Estimates from a network trained on simulations for possibly hypothetical materials (not first-principles results)

1. intermetallic BaIn4Rh2 in Cmmm, no. 65: ML-DFT (r2SCAN) plasmonic quality −ε1/ε2 at 633 nm 0.3
2. ZnMnCu4 in F-43m: ML-DFT (r2SCAN) plasmonic quality −ε1/ε2 at 633 nm 0.8
3. intermetallic La2AuGa in P4/mmm, no. 123: ML-DFT (r2SCAN) plasmonic quality −ε1/ε2 at 633 nm 0.3
4. intermetallic Ca2PdMgBe4 in Amm2, no. 38: ML-DFT (r2SCAN) plasmonic quality −ε1/ε2 at 633 nm 1.2